Surrogate-model predictions

Q: What does surrogate r2SCAN+rVV10 give for TiO2 (101) (P42/mnm)/LiO (0001)?
A: The work of separation W_sep is 0.54 J/m^2.

Q: What does surrogate r2SCAN+rVV10 give for Pnnm CrB4(101) on P63mc GaN(11-20) (remark: this method failed a lab check: work of separation)?
A: The work of separation W_sep is 3.15 J/m^2.